Machine-learning estimates, not calculations

ML-estimated DFT-HSE06 run on hexagonal La2O3 [P-3m1], complex of potassium substituting for lanthanum and the manganese interstitial (K_{La}–Mn_{i}) finished: pairing energy for (K_{La}-Mn_{i})⁰ from K_{La}⁻² + Mn_{i}⁺² (energy cost of separating the pair) = 1.03 eV
estimated DFT-HSE06 run on rutile GeO2, complex of hafnium substituting for germanium and the copper interstitial (Hf_{Ge}–Cu_{i}) (remark: shallow levels aren't counted) finished: charge-state transition level (+3/+2) referenced to the VBM = 0.14 eV
ML-DFT-HSE06 run on AlN, complex of iron substituting for aluminum and the oxygen interstitial (Fe_{Al}–O_{i}) finished: pairing energy for (Fe_{Al}-O_{i})⁻² from Fe_{Al}⁰ + O_{i}⁻² (energy cost of separating the pair) = 0.65 eV
ML-predicted DFT-HSE06 run on low quartz (SiO2), complex of boron substituting for silicon and cadmium substituting for silicon (BSi–CdSi) finished: pairing energy for Fermi level in the middle of the gap (energy cost of separating the pair) = -0.77 eV
ML-predicted DFT-HSE06 run on monoclinic HfO2, complex of potassium substituting for hafnium and rhenium substituting for hafnium (KHf–ReHf) finished: pairing energy for Fermi level at the host's own trapped hole's level (energy cost of separating the pair) = -0.69 eV
ML-estimated DFT-HSE06 run on tetragonal rutile SnO2, complex of tantalum substituting for tin and the nickel interstitial (Ta_{Sn}–Ni_{i}) finished: pairing energy for (Ta_{Sn}-Ni_{i})⁺¹ from Ta_{Sn}⁺¹ + Ni_{i}⁰ (energy cost of separating the pair) = 0.17 eV
estimated DFT-HSE06 run on zircon-type HfSiO4, complex of carbon substituting for hafnium and the hydrogen interstitial (C_{Hf}–H_{i}) (remark: shallow levels aren't counted) finished: charge-state transition level (+1/-1) referenced to the VBM = 3.88 eV
surrogate DFT-HSE06 run on β-Si3N4, complex of arsenic substituting for nitrogen and potassium substituting for silicon (AsN–KSi) (remark: shallow levels aren't counted) finished: charge-state transition level (-1/-2) referenced to the VBM = 3.11 eV
ML-DFT-r2SCAN run on YOF [R-3m], N migration by the interstitial mechanism, rhombohedral, charge +1 finished: migration barrier = 1.47 eV
ML-DFT-HSE06 run on 2H-WS2, complex of iodine substituting for sulfur and the manganese interstitial (I_{S}–Mn_{i}) finished: pairing energy for (I_{S}-Mn_{i})⁰ from I_{S}⁺¹ + Mn_{i}⁰ + e⁻ (energy cost of separating the pair) = -0.04 eV
ML-predicted DFT-HSE06 run on monoclinic ZrO2 [P21/c], W on Zr's site next to interstitial F (remark: shallow levels aren't counted) finished: charge-state transition level (+1/0) referenced to the VBM = 3.15 eV
estimated DFT-HSE06 run on h-BN, complex of calcium substituting for boron and gallium substituting for nitrogen (CaB–GaN) finished: pairing energy for (Ca_{B}-Ga_{N})⁺² from Ca_{B}⁺¹ + Ga_{N}⁺¹ (energy cost of separating the pair) = 4.49 eV